formula & space group & case & method & remark & result \\
\hline
CdSnP$_2$(100) (I$\bar{4}$2d) with a RbO(011) (Immm) overlayer & - & - & ML-r2SCAN+rVV10 & this method failed a lab check & work of separation per unit area 0.3 J m⁻² \\
Cd4AlPTe4 & I-4 & (100) surface, from the bulk band edges & ML-HSE06 & - & VBM depth below vacuum 5.8 eV \\
non-crystalline Hf$_{0.51}$Ga$_{0.49}$O$_{1.34}$N$_{0.27}$ & - & - & ML-r2SCAN+rVV10 & a learned potential made the glass & ΔE$_f$ -2.6 eV per atom \\
BaCa(O$_2$)$_2$ & P2$_1$/c, #14 & - & ML-r2SCAN & - & m$_h$ 3.1 m₀ \\
non-crystalline Se$_{53}$S$_{29}$Ge$_{12}$Si$_6$ & - & - & ML-r2SCAN+rVV10 & a learned potential made the glass & Young's modulus (Y) 12 GPa \\
Mn(H2PO4)2·2H2O & P21/c & - & ML-HSE06 & - & ε$_∞$ 2.4 \\
In$_x$Ga$_{1-x}$As (x = 0.8125)/Zn$_x$Mg$_{1-x}$Se (x = 0.1875) heterojunction grown on InP(001) & - & - & ML-HSE06 + SOC & this method failed a lab check & valence-band offset (In$_{0.8125}$Ga$_{0.1875}$As minus Zn$_{0.1875}$Mg$_{0.8125}$Se) 1.7 eV \\
AgLiO & Cmce, #64 & - & ML-r2SCAN & without LO-TO splitting & highest phonon wavenumber at q = 0 (without LO–TO splitting) 605 cm-1 \\
Y6In10Au2S25 & Immm & - & ML-HSE06 & - & estimated band gap 1.4 eV \\
non-crystalline Se$_{94}$Mo$_6$ & - & - & ML-r2SCAN+rVV10 & a learned potential made the glass & material density 4.3 g/cm^3 \\
Hf2Ga3 on Ge(001) & - & - & ML-r2SCAN with HSE06 band edges & this method failed a lab check & barrier height Φ$_{Bn}$ 0.5 eV \\
β-Al$_{0.75}$In$_{0.5}$Ga$_{0.75}$O$_3$/β-(Al$_x$Ga$_{1-x}$)$_2$O$_3$ (x = 0.625) heterojunction grown on β-Ga$_2$O$_3$(001) & - & - & an ML model of a dielectric-dependent hybrid + SOC & this method failed a lab check & conduction-band offset (β-Al$_{1.25}$Ga$_{0.75}$O$_3$ minus β-Al$_{0.75}$In$_{0.5}$Ga$_{0.75}$O$_3$) 1.0 eV \\
Mg6Ni2Rh & Immm & (011) surface & ML-r2SCAN & - & surface energy per unit area 1.1 J m⁻² \\
stannite Ag$_2$CdSnS$_4$ & - & vanadium atom occupying a Cd lattice site & ML-HSE06 & further charges may be stable & donor level (+/0) above E$_v$ 0.9 eV \\
Sr$_2$ZrTaO$_6$ & R$\bar{3}$m, #166 & - & ML-r2SCAN & - & formation energy per atom -3.3 eV per atom \\
CoTi$_4$(NbO$_4$)$_6$ & R$\bar{3}$, #148 & - & ML-r2SCAN+U and HSE06 & - & ε$_∞$ 4.9 \\